Estimates, from a fitted model

Subject: Ba₃Zn₃Ge₅Te₁₄ ML-estimated room-temperature thermal conductivity
Hi, the value is 1.49 W/(m K).
Subject: SrBrO4 ML-estimated maximum zone-centre phonon frequency
Hi, the value is 788 cm-1.
Subject: Mg₂Ge₀.₃Si₀.₇O₄ ML-estimated linear expansion coefficient
Hi, the value is 7.0 10⁻⁶/K.
Subject: Nb₀.₉₇Mo₀.₀₃Se₂I₂ ML-estimated band gap
Hi, the value is 1.15 electron volts.